Machine-learning estimates, not calculations

## MoP(0001) deposited on SrZn2P2(0001)
estimated r2SCAN+rVV10 results
remark: this method failed a lab check: work of separation
ideal work of separation: 2.75 J m⁻²

## BaMoO4(112) deposited on ZnAs2(100)
estimated r2SCAN+rVV10 results
ideal work of separation: 0.59 J m⁻²

## LaScO3(111) deposited on Ag3AsS4(010)
estimated r2SCAN+rVV10 results
ideal work of separation: 0.66 J m⁻²

## I4/mmm In(110) on Pnma GeS(001)
estimated r2SCAN+rVV10 results
remark: this method failed a lab check: work of separation
ideal work of separation: 0.48 J m⁻²

## P63/mmc Tc(10-11) on Pnma YScO3(110)
estimated r2SCAN+rVV10 results
remark: this method failed a lab check: work of separation
ideal work of separation: 1.83 J m⁻²

## Ti4O5(101) deposited on Zr2InN(0001)
estimated r2SCAN+rVV10 results
ideal work of separation: 3.11 J m⁻²

## Ag(111) deposited on CuRhO2(01-12)
estimated r2SCAN+rVV10 results
remark: this method failed a lab check: work of separation
ideal work of separation: 1.57 J m⁻²

## V(111) deposited on Ir4Si5(100)
estimated r2SCAN+rVV10 results
ideal work of separation: 4.91 J m⁻²

## P63/mmc Os(0001) on P42/mnm TaO2(110)
estimated r2SCAN+rVV10 results
ideal work of separation: 2.42 J m⁻²

## I4/mcm W5Si3(100) on I41md NbP(001)
estimated r2SCAN+rVV10 results
ideal work of separation: 4.05 J m⁻²

## PtCoO2(01-12) deposited on NbIr3(100)
estimated r2SCAN+rVV10 results
ideal work of separation: 3.72 J m⁻²

## Ta2Si(112) deposited on SrMg2Bi2(10-11)
estimated r2SCAN+rVV10 results
remark: this method failed a lab check: work of separation
ideal work of separation: 1.76 J m⁻²

## CaS(100) deposited on MgS(100)
estimated r2SCAN+rVV10 results
ideal work of separation: 0.37 J m⁻²

## Fd-3m TiW(111) [bcc (111)] on Fm-3m BaF2(111)
estimated r2SCAN+rVV10 results
remark: this method failed a lab check: work of separation
ideal work of separation: 1.56 J m⁻²

## AlGaAs2(100) [zincblende (110)] deposited on Cu2GeSe3(010)
estimated r2SCAN+rVV10 results
ideal work of separation: 1.64 J m⁻²

## CoSn(20-21) deposited on LaZn(110)
estimated r2SCAN+rVV10 results
ideal work of separation: 2.4 J m⁻²